# Properties predicted by machine learning

tetragonal V2W7B10 in I4/mmm, neutral B vacancy, boron chemical potential at its upper limit
functional: ML-r2SCAN
defect formation energy: -0.1 eV

orthorhombic SrAlF5 in P2_12_12_1, neutral F vacancy, fluorine chemical potential at its upper limit
functional: ML-r2SCAN
defect formation energy: 6.8 eV